Crystal, Symmetry, Functional, Remark, Result
IrO2 on BeTe(001), -, ML-r2SCAN meta-GGA, -, interfacial energy σ -3.63 J/m²
orthorhombic TlAgTe (100) on a tetragonal strontium orthotitanate (110) substrate, -, ML-r²SCAN+rVV10, this method failed a lab check, ideal work of separation (W_sep) 0.49 J/m²
Pd(001) on Sc2O3(110) (bixbyite structure), -, ML-r²SCAN+rVV10, this method failed a lab check, separation work 1.40 J/m²
BeS, F4̄3m, ML-r2SCAN meta-GGA, -, G-modulus 70 GPa